Machine-learning estimates, not calculations

Q: What does estimated r2SCAN+rVV10 give for rhombohedral Sr$_{2}$NI (0001)/orthorhombic CaSO$_{4}$ (001)?
A: The work of separation W$_{sep}$ is 0.2 J m⁻².

Task: estimate the estimated r2SCAN+rVV10 result for P3221 SiO2(01-11) on F-43m AlSb(110).
Answer: work of separation W$_{sep}$ 0.8 J m⁻²

Q: What does estimated r2SCAN+rVV10 give for cubic ScSe (100)/antifluorite Rh$_{2}$P (111)?
A: The work of separation W$_{sep}$ is 2 J m⁻².

Q: What does estimated r2SCAN+rVV10 give for Im-3m Nb(100) on I4/m Ba2CaWO6(110) (remark: this method failed a lab check: work of separation)?
A: The work of separation W$_{sep}$ is 2.4 J m⁻².

Task: estimate the estimated r2SCAN+rVV10 result for β′-TaRu (110)/orthorhombic BaZnOS (001) (remark: this method failed a lab check: work of separation).
Answer: work of separation W$_{sep}$ 1.5 J m⁻²

Q: What does estimated r2SCAN+rVV10 give for tetragonal BaNb$_{4}$O$_{6}$ (100)/β-YSF (10-10) (remark: this method failed a lab check: work of separation)?
A: The work of separation W$_{sep}$ is 1 J m⁻².

Task: estimate the estimated r2SCAN+rVV10 result for cubic HoTl (110)/Td-WTe$_{2}$ (001).
Answer: work of separation W$_{sep}$ 0.9 J m⁻²

Task: estimate the estimated r2SCAN+rVV10 result for Pm-3m Ti3InN(111) on R-3m MgAl2Se4(0001) (remark: this method failed a lab check: work of separation).
Answer: work of separation W$_{sep}$ 0.9 J m⁻²

Q: What does estimated r2SCAN+rVV10 give for tetragonal Hf$_{3}$Te$_{2}$ (001)/rhombohedral Ba$_{2}$NF (10-14) (remark: this method failed a lab check: work of separation)?
A: The work of separation W$_{sep}$ is 0.5 J m⁻².

Task: estimate the estimated r2SCAN+rVV10 result for orthorhombic AuSn$_{4}$ (010)/cubic BaSnO$_{3}$ (100) (remark: this method failed a lab check: work of separation).
Answer: work of separation W$_{sep}$ 0.9 J m⁻²

Task: estimate the estimated r2SCAN+rVV10 result for hexagonal PtSn (10-10)/cubic RbBr (110) (remark: this method failed a lab check: work of separation).
Answer: work of separation W$_{sep}$ 0.4 J m⁻²

Task: estimate the estimated r2SCAN+rVV10 result for cubic HfW$_{2}$ (110)/hexagonal Nb$_{3}$Te$_{4}$ (10-10).
Answer: work of separation W$_{sep}$ 3.1 J m⁻²